Machine-learning estimates.

ML-DFT (r2SCAN) gives the cubic KMgHfWO6(1 1 0) surface [F-43m] a WF of 3.53 eV. ML-r2SCAN+rVV10 predicts that cubic ZrRu(100) on a hexagonal SrAs(10-10) substrate (remark: this method failed a lab check) has an ideal work of separation (W_sep) of 2.38 J m⁻². ML-r2SCAN+rVV10 predicts that a-Si-B-Zr-Al-O (cation ratio Si:B:Zr:Al = 40:34:13:13) (remark: a learned potential made the glass) has a formation energy per atom (E_form) of -2.93 eV per atom. ML-DFT (r2SCAN) predicts that cubic Ti3Sn [Pm-3n] has a resistivity ρ at 300 K of 91 uOhm cm. ML-hybrid DFT (HSE06) predicts that orthorhombic ThTa8Nb3O31 [Imm2] has an estimated energy band gap of 3.09 eV. ML-DFT (r2SCAN) predicts that the monoclinic Bi2SF4(0 1 0) surface [Cm] has a surface energy per unit area of 0.38 J m⁻². ML-r2SCAN+rVV10 predicts that trigonal HfMo2O8 [P-31c] has an effective hole mass of 5.7 m0. ML-r2SCAN+rVV10 gives monoclinic Tl2GeS4 [C2/m] (remark: without LO-TO splitting) a highest-frequency Γ mode without LO–TO splitting of 438 cm^-1.